Output of a DFT surrogate (not simulated directly)

When orthorhombic WTiTlO₅F [Ima2] is calculated with ML-r2SCAN, the predicted electronic band gap is 3.35 eV.
We ran ML-r2SCAN with HSE06 band edges on Ag vacancy in Ga3AgGe2MoO12 [Aea2] (remark: further charges may be stable) and found that its transition level ε(-/0) measured from the VBM is 1.21 eV.
We ran ML-r2SCAN on triclinic Co₇Ra₂F₁₈ [P1̄] (temp. 300 K) and found that its isotopically pure lattice thermal conductivity is 2.02 W/m·K.
When orthorhombic Mn₂Sb₃O₅I₃ [Cmcm] is calculated with ML-HSE06, the high-frequency dielectric constant ε_∞ is 4.92.
When Ru₃Al in contact with a-Al₂O₃ is calculated with ML-r2SCAN (remark: a learned potential made the glass), the work of separation with slabs frozen at the interface geometry is 1.84 J/m².
When LiCe2N3 [Cmcm] is calculated with ML-r2SCAN, the bulk elastic modulus is 124 GPa.
When trigonal Mg₉Ta₇Nb₁₁C₁₂ [P31m] is calculated with ML-r2SCAN, the bulk elastic modulus is 138 GPa.
We ran ML-r2SCAN with HSE06 band edges on N on Se's site in Cu2CdSiSe4 [Pmn21] (in the growth that favours it most) (remark: further charges may be stable) and found that its defect formation energy at mid-gap is 2.56 eV.